Surrogate-model predictions

When gallium(100) with a platinum manganese (110) overlayer is calculated with ML-r²SCAN+rVV10, the work of separation is 2.94 J/m².